compound	space group	system	functional	result
rhombohedral Y4Cu2InAs	R-3m, No. 166	-	ML-r2SCAN	dielectric loss factor ε″ at 633 nm wavelength 14.0
trigonal Rb2Tl2In2O7	P-31m, No. 162	-	ML-r2SCAN	hole density-of-states effective mass 9.7 m_0
In3TeF7	P3m1	-	ML-r2SCAN+rVV10 shifted to the HSE06 gap	refractive index along the c axis at 589 nm 1.77
Sc2Mo3O12	P21/c	interstitial Cl	ML-r2SCAN, against HSE06's band edges	distance of the deepest charge transition level from the closer band edge 2.18 eV